Calculated results with some random noise added

baddeleyite-type hafnium oxide, Lu–vacancy defect pair (Lu_Hf–V_O)
functional: approximate DFT-HSE06
E_bind for EF = Ev + Eg/2 (energy released on pairing): 0.6 eV